Approximate values: calculated results with some random noise added.

Question: For a film of Y2C(0001) on Si(110) (remark: this method failed a lab check: a barrier's change between two metals on one substrate), what is the p-SBH in approximate r2SCAN+rVV10 with HSE06 band edges? Answer: about 0.4 eV.
According to approximate HSE06 hybrid DFT, the bulk-to-interface segregation energy ΔE_seg (Al0.5Ga0.5As bulk reference) for In in place of Al or Ga at the interface of Al0.5Ga0.5As on GaAs(001) (1.56×10¹⁴ per cm²) equals about 0.03 eV.
If approximate HSE06 hybrid DFT is used for In0.5Al0.5As on In0.5Ga0.5As(001) with H incorporated interstitially at the interface (1.44 × 10¹⁴ atoms per square centimeter), the resulting bulk-to-interface segregation energy ΔE_seg (In0.5Al0.5As bulk reference) is about -0.23 eV.
Note that the approximate HSE06 hybrid DFT (−1/−2) level relative to the valence band maximum for the (Al_Si–C_i) defect complex in 4H-SiC is about 2.90 eV.
